{"compound": "amorphous Nb17Ge7Zn76", "method": "ML-r2SCAN+rVV10", "remark": "a learned potential made the glass", "ΔEf [eV per atom]": 0.00}
{"compound": "amorphous Si86Al11La3 oxynitride with 37% N", "method": "ML-HSE06", "remark": "a learned potential made the glass", "estimated Eg including tail states [eV]": 4.55}